Within ML-r²SCAN+rVV10, Sr3Y2Sc4Se12 (Cccm, No. 66) is found to have a conduction-band effective mass of 0.7 m0.
Within ML-r²SCAN+U, Sr2CoZrO6 (Fm-3m, No. 225) is found to have a conduction-band effective mass of 1.7 m0.
Within ML-r²SCAN+rVV10, W2MoTe2Se4 (P-6m2, No. 187) is found to have a conduction-band effective mass of 0.6 m0.
Within ML-r²SCAN+rVV10, Ba2MgGa2As4 (C2/m, No. 12) is found to have a conduction-band effective mass of 0.3 m0.
CeZr11O24 (Cm, No. 8) was studied in ML-DFT-r2SCAN, where its conduction-band effective mass equals 48 m0.
Within ML-r²SCAN+rVV10, Rb3MnSc3S8 (R-3m, No. 166) is found to have a conduction-band effective mass of 1.1 m0.
BaYCr2O8 (C2, No. 5) was studied in ML-r²SCAN+U, where its conduction-band effective mass equals 6 m0.
SrCs6F8 (R-3, No. 148) was studied in ML-DFT-r2SCAN, where its conduction-band effective mass equals 0.5 m0.
MgSr2Se3 (P-3m1, No. 164) was studied in ML-r²SCAN+rVV10, where its conduction-band effective mass equals 0.4 m0.
RbTlHgBr4 (P21/m) was studied in ML-r²SCAN+rVV10, where its conduction-band effective mass equals 0.8 m0.
Within ML-r²SCAN+rVV10, Sr4ZrN4 (P-1, No. 2) is found to have a conduction-band effective mass of 0.4 m0.
Within ML-DFT-r2SCAN, CsK2MgH5 (I4/mcm, No. 140) is found to have a conduction-band effective mass of 0.7 m0.
Sr2C (Fm-3m, No. 225) was studied in ML-DFT-r2SCAN, where its conduction-band effective mass equals 0.3 m0.
Within ML-r²SCAN+U, Na2TlCoS4 (I-42m) is found to have a conduction-band effective mass of 1.6 m0.
Within ML-r²SCAN+rVV10, CuC4N10H10Cl2 (P-1, No. 2) is found to have a conduction-band effective mass of 22 m0.
Ti6C6S3N14 (Pna21, No. 33) was studied in ML-DFT-r2SCAN, where its conduction-band effective mass equals 2.3 m0.
Within ML-r²SCAN+rVV10, Fr3KNp2Te6 (C2/m, No. 12) is found to have a conduction-band effective mass of 10 m0.
ordered AgI0.5Cl0.5 (I-42d, No. 122) was studied in ML-r²SCAN+rVV10, where its conduction-band effective mass equals 0.26 m0.
Within ML-DFT-r2SCAN, Ba2AsO3N (Pnma, No. 62) is found to have a conduction-band effective mass of 0.7 m0.
Within ML-DFT-r2SCAN, Cu3Zn2Ga3S8 (P-4, No. 81) is found to have a conduction-band effective mass of 0.20 m0.
CaTi2O5 (Pnma, No. 62) was studied in ML-HSE06 with spin-orbit coupling where it matters, over all directions, where its conduction-band effective mass equals 2.0 m0.
Sr2GeSe3 (C2/c) was studied in ML-r²SCAN+rVV10, where its conduction-band effective mass equals 0.4 m0.
Within ML-r²SCAN+rVV10, C5I2N4 (Pca21) is found to have a conduction-band effective mass of 4 m0.
CuMg14CoO16 (Pmmm, No. 47) was studied in ML-r²SCAN+U+rVV10, where its conduction-band effective mass equals 3 m0.